Output of a DFT surrogate for real and hypothetical materials (not first-principles results):

Ba$_{9}$Ca$_{3}$Dy$_{2}$Ta$_{6}$ (Pmma, #51) / ML-r²SCAN+rVV10, from the Fermi surface / ⟨ħω_p⟩ 1.60 eV
FeCo$_{2}$B$_{4}$(012) surface (Immm, #71) / ML-r²SCAN / surface energy σ 2.30 J/m2